Estimated by a model fitted to DFT

Ir (111) deposited on Mo2C (111) | surrogate r²SCAN+rVV10 (remark: this method has passed no lab check, and failed one on pairs that react) | work of separation W_sep: 4.17 J m-2
P63/mmc Pt2B(0001) on Fm-3m Pb(100) | surrogate r²SCAN+rVV10 | work of separation W_sep: 2.46 J m-2
P63/mmc Er(10-10) on R-3m CaCN2(01-12) | surrogate r²SCAN+rVV10 (remark: this method failed a lab check: work of separation) | work of separation W_sep: 1.28 J m-2
Pd2B (010)/Mo5Si3 (100) junction | surrogate r²SCAN+rVV10 | work of separation W_sep: 3.66 J m-2